Neural-network predictions for materials that may not exist (not simulated directly):

ML-r2SCAN+rVV10 with HSE06 band edges run on monolayer GeS on WSi2(110) (remark: this method failed a lab check) finished: electron barrier height = 0.9 eV
ML-r2SCAN+rVV10 with HSE06 band edges run on MoSe₂ monolayer on a Bi(011̄2) electrode (remark: this method failed a lab check) finished: electron barrier height = 0.6 eV
ML-r2SCAN+rVV10 with HSE06 band edges run on MoS₂ monolayer on a Td-WTe₂ electrode (remark: this method failed a lab check) finished: electron barrier height = 0.5 eV
ML-r2SCAN+rVV10 with HSE06 band edges run on SnS monolayer on a ZrSiSe electrode (remark: this method failed a lab check) finished: electron barrier height = 1.7 eV